Surrogate-model predictions

With ML-predicted r2SCAN+rVV10, we obtain for β-Co(100)/cubic Co₃O₄(100) (remark: this method failed a lab check: work of separation) a work of separation W_sep of 3.27 J/m^2.
With ML-predicted r2SCAN+rVV10, we obtain for cubic ZnS(110)/monoclinic Sr₂B₂O₅(100) a work of separation W_sep of 0.68 J/m^2.
With ML-predicted r2SCAN+rVV10, we obtain for tetragonal TiGa₃(101)/tetragonal ZnF₂(101) (remark: this method failed a lab check: work of separation) a work of separation W_sep of 1.23 J/m^2.
Calculations on rhombohedral RbTbSe₂(0001)/hexagonal BaAgSb(0001) with ML-predicted r2SCAN+rVV10 yield a work of separation W_sep of 0.87 J/m^2.